Compound, Functional, Remark, Elastic modulus (E) [GPa]
a-Y₀.₆₇Zr₀.₃₃, ML-r2SCAN meta-GGA, a learned potential made the glass; the modulus is about 15% above a fully relaxed glass's, 43
amorphous Si66Al20B8Ti6 oxide, ML-r2SCAN+rVV10, a learned potential made the glass, 67
amorphous Al18Te73S9, ML-r2SCAN+rVV10, a learned potential made the glass, 22
non-crystalline silicon aluminum boron oxynitride (Si₀.₇₇Al₀.₁₈B₀.₀₅O₁.₆₆₇N₀.₁₄₅), ML-r2SCAN+rVV10, a learned potential made the glass, 81
non-crystalline Zr₀.₄₈Sc₀.₃₁N₀.₂₁ (ρ = 3.108 g/cm³), ML-r2SCAN+rVV10, a learned potential made the glass, 146
non-crystalline Sb₀.₄₅In₀.₂₂Se₀.₁₈Te₀.₁₅, ML-r2SCAN+rVV10, a learned potential made the glass, 31
amorphous Zn57Sb24Si19 oxide, ML-r2SCAN+rVV10, a learned potential made the glass, 89
non-crystalline ZrSiTiOx (Zr:Si:Ti = 73:21:6), ML-r2SCAN+rVV10, a learned potential made the glass, 120
non-crystalline P₀.₄₁Ni₀.₃₄B₀.₂₅, ML-r2SCAN meta-GGA, a learned potential made the glass; the modulus is about 15% above a fully relaxed glass's, 112
non-crystalline Hf₀.₇₃P₀.₂₇O₂.₁₃, ML-r2SCAN+rVV10, a learned potential made the glass, 107
amorphous Hf74Al14W12 oxide, ML-r2SCAN+rVV10, a learned potential made the glass, 126
non-crystalline aluminum silicon hafnium zirconium oxynitride (Al₀.₃₃Si₀.₃₂Hf₀.₃₁Zr₀.₀₄O₀.₆₆₅N₀.₇₈), ML-r2SCAN+rVV10, a learned potential made the glass, 169
non-crystalline Si₀.₄₂C₀.₂₈Ti₀.₂₂H₀.₀₈ (ρ = 2.463 g/cm³), ML-r2SCAN+rVV10, a learned potential made the glass, 177
non-crystalline Zn₀.₈₄Hf₀.₁₆Ox, ML-r2SCAN+rVV10, a learned potential made the glass, 97
non-crystalline Hf₀.₆₈Ta₀.₂₅Ti₀.₀₇O₂.₁₂, ML-r2SCAN+rVV10, a learned potential made the glass, 134
amorphous Ni48B41Al11 oxide, ML-r2SCAN+rVV10, a learned potential made the glass, 80
a-Zn16.1Ge13.8Si5.5In3.9O60.6, ML-r2SCAN+rVV10, a learned potential made the glass, 79
non-crystalline P₀.₆₁Ti₀.₁₈Hf₀.₁₅W₀.₀₆, ML-r2SCAN meta-GGA, a learned potential made the glass; the modulus is about 15% above a fully relaxed glass's, 126
non-crystalline S₀.₇₂Se₀.₁As₀.₀₉Te₀.₀₉, ML-r2SCAN+rVV10, a learned potential made the glass, 12
non-crystalline Hf₀.₆₆Zr₀.₃₁Sr₀.₀₃O₁.₉₇, ML-r2SCAN+rVV10, a learned potential made the glass, 143
non-crystalline InGaAlOx (In:Ga:Al = 57:27:16), ML-r2SCAN+rVV10, a learned potential made the glass, 113
amorphous Co80H20 at 2.521 g/cm³, ML-r2SCAN+rVV10, a learned potential made the glass, 214
non-crystalline Si₀.₆₂Al₀.₃₄Sr₀.₀₄O₁.₇₉, ML-r2SCAN+rVV10, a learned potential made the glass, 77
non-crystalline Sc₀.₆Ge₀.₄O₁.₇, ML-r2SCAN+rVV10, a learned potential made the glass, 109
non-crystalline Si₀.₆₆Mg₀.₂₈P₀.₀₆O₁.₇₅, ML-r2SCAN+rVV10, a learned potential made the glass, 74
non-crystalline Sb₀.₄₃Ge₀.₃₂S₀.₂₅, ML-r2SCAN+rVV10, a learned potential made the glass, 37
non-crystalline Ti₀.₅₁Al₀.₃₆Lu₀.₁₃O₁.₇₆, ML-r2SCAN+rVV10, a learned potential made the glass, 133
a-Ti₀.₃₉Zn₀.₃₄Al₀.₂₇, ML-r2SCAN meta-GGA, a learned potential made the glass; the modulus is about 15% above a fully relaxed glass's, 112
non-crystalline Se₀.₅₇Ga₀.₃₂In₀.₁₁, ML-r2SCAN+rVV10, a learned potential made the glass, 39
amorphous Sn67Si15In10Mg8 oxide, ML-r2SCAN+rVV10, a learned potential made the glass, 115
amorphous Fe78P7Co15, ML-r2SCAN meta-GGA, a learned potential made the glass; the modulus is about 15% above a fully relaxed glass's, 150
amorphous Ge22Se40S38, ML-r2SCAN+rVV10, a learned potential made the glass, 12